formula  space group  method  shear elastic modulus [GPa]
Si3AsH14C6  P2/c  ML-r2SCAN+rVV10  5.8
Co2(PO4)F  C2/c  ML-r2SCAN+U  52
K3Th2H2N3  P6_3/mmc  ML-DFT (r2SCAN)  25.6
NaSrHfTaO6  Pc  ML-DFT (r2SCAN)  95
Sr4Zr3O10  I4/mmm  ML-DFT (r2SCAN)  83
Mg2ScTi2In9Sn3  P-6m2  ML-DFT (r2SCAN)  22.2
YThSb  I4/mmm  ML-r2SCAN+rVV10  35.9
Bi3Ru10Rh2W9  P3m1  ML-DFT (r2SCAN)  67
KMo2O2F7  C2/c  ML-r2SCAN+U+rVV10  14.3
Gd2SnS4  Pm  ML-r2SCAN+rVV10  32.0
Sr3Ag3In8  Immm  ML-r2SCAN+rVV10  30.2
Na2TlFeO4  P6_3/mmc  ML-r2SCAN+U  46.8